# Surrogate-model predictions for real and hypothetical materials

Calculations on the junction between In$_{0.3125}$Al$_{0.3125}$Ga$_{0.375}$P and GaAs$_{0.1875}$P$_{0.8125}$ grown on In$_{0.375}$Al$_{0.625}$As(001) with ML-HSE06 + spin-orbit coupling (remark: this method failed a lab check) yield a valence band offset E$_{v}$(first layer) − E$_{v}$(second layer) of -0.36 eV.